Please note that all values here are machine-learned estimates of the indicated method's results, not actual calculations or measurements. Some random noise has been added.

Density functional theory with estimated HSE06 puts the pair dissociation energy (energy needed to split the neutral pair into isolated neutral defects) for Fe at an interstitial site next to one H atom in an interstitial position in zircon, ZrSiO4 at 0.41 eV.
For PtCoO2(01-12) (delafossite structure) covered first with 1.3e15 atoms/cm² of B and then with Au(001) (remark: not checked against measurements), the relaxed interfacial work of separation expected from estimated r2SCAN is 1.3 J/m2.
Property: overall binding energy; system: a complex of one vacancy and one As and two C on adjoining lattice sites in Ge (remark: all defects neutral); estimated HSE06 value: 1.6 eV.
The dopant segregation energy (best interface site relative to the semiconductor interior, negative if the interface is preferred) obtained with estimated r2SCAN for an extra Zn atom between lattice sites at the interface of Ge(110) with an overlayer of CaSi (remark: an idealized interface) is -0.85 eV.
The entry for a monovacancy with one C substituted in its first shell in silicon after capturing an extra H atom between lattice sites (remark: all defects neutral) records the estimated HSE06 stepwise interstitial binding energy as about 3.02 eV.
Here the pairwise binding energy for an interstitial Li atom in the first coordination shell of Li at an interstitial site in Si (Fd-3m) (remark: all defects neutral) is given by estimated HSE06 as 0.9 eV.
Q: What is the estimated r2SCAN interfacial segregation energy (energy at the preferred interface site, taking the semiconductor interior as zero) for one S atom in an interstitial position at the interface of amorphous Zr0.6Tm0.4O1.54N0.17 on Si(001) (remark: an idealized interface; a learned potential made the glass)? A: -1.99 eV.
Note that the estimated r2SCAN dopant segregation energy (positive if the dopant prefers the semiconductor interior to every interface site) for one B atom in place of a host Si atom placed at the W-on-Si(110) interface (remark: an idealized interface) is about -1.2 eV.
For reference, the estimated r2SCAN interface segregation energy (lowest-energy interface site minus semiconductor bulk site) for the As-on-Si substitution in the interfacial region of amorphous Hf0.6Mg0.4O1.6/Si(001) (remark: an idealized interface; a learned potential made the glass) is -0.5 eV.
For an overlayer of Sn(100) on polar orthorhombic hafnia-type ZrO2(210) with B at a dose of 7.8e14 cm^-2 at the buried interface (remark: this method failed a lab check: a work of adhesion's change between two substrates), the estimated r2SCAN+rVV10 relaxed adhesion energy (work per area to split the interface, minimized over which surface keeps the impurity) is 0.7 J/m².
The complex binding energy (sum of the two neutral formation energies minus that of the neutral pair) for a single Zn atom replacing Ge as a nearest neighbour of the Se_Si substitutional defect in SiGe, ordered as zinc blende (the real alloy is random), according to estimated HSE06, is 2.83 eV.
At the estimated r2SCAN+rVV10 level, the relaxed work of separation for the Nb(110)/NbO(110) (niobium monoxide structure) interface with Si at a dose of 1.0e15 cm^-2 (remark: this method has passed no lab check, and failed one on pairs that react) is 3.65 J/m².
For a film of RuAl(110) on HfO2(111) (baddeleyite structure) with a sheet density of 2.1e14 Mn atoms per cm² at the interface (remark: this method failed a lab check: a work of adhesion's change between two substrates), the separation energy per unit area (after relaxation, impurity kept on the side that minimizes the energy) at the estimated r2SCAN+rVV10 level of theory is 1.3 J/m2.
Modelling the Bi(0001)/C49-type TiSi2(010) interface with a sheet density of 4.4e14 Mg atoms per cm² (remark: this method has passed no lab check, and failed one on pairs that react) with estimated r2SCAN+rVV10, one finds that the work of adhesion (energy per area to part the interface into relaxed surfaces, leaving the impurity where the energy is lower) is about 1.4 J/m².
With the estimated HSE06 functional, the pair binding energy (energy of the isolated neutral defects minus that of the neutral pair) for the nearest-neighbour pair of B on a host lattice site and one Na atom in place of a host Si atom in silicon works out to 1.43 eV.
Note that the estimated HSE06 total binding energy (energy released on assembling the neutral cluster from isolated neutral defects) for a complex of one vacancy and two N and one Zn on adjoining lattice sites in germanium is 4.4 eV.
The estimated r2SCAN functional places the best-site segregation energy (interface minus semiconductor interior) for a substitutional Al atom in the interfacial region of Rh2Si (Co2Si type)/Si(110) (remark: an idealized interface) at -2.0 eV.
The film-substrate work of separation (including relaxation, with the impurity remaining on the surface where it is more stable) obtained with estimated r2SCAN for Pt(001)/baddeleyite-type HfO2(-111) with 13.7 atoms/nm² of O between film and substrate (remark: not checked against measurements) is 0.04 J/m2.
